At the ML-r²SCAN level, Ba9Y2Zr [P4/mmm] shows an average sound velocity of 1.58 km/s. According to ML-r²SCAN, CuRh₂Zr₃ [P4/mmm] has an average sound velocity of 2.24 km/s. According to ML-r²SCAN, Zn₅Fe₆Rh [Immm] has an average sound velocity of 2.78 km/s. At the ML-r²SCAN level, Ti₅YN₆ [C2/m] shows an average sound velocity of 6.21 km/s.